Estimated by a model fitted to DFT

Calculations on In incorporated on the Ga sublattice next to the vanadium interstitial in β-Ga$_{2}$O$_{3}$ in C2/m with surrogate HSE (remark: shallow levels aren't counted) yield a transition level above valence band (+2/+1) of 3.14 eV. Calculations on the N-Sb pair (N$_{\mathrm{O}}$–Sb$_{\mathrm{Zr}}$) in monoclinic ZrO$_{2}$ with ML-estimated HSE (remark: shallow levels aren't counted) yield a transition level above valence band (+6/+5) of 0.7 eV.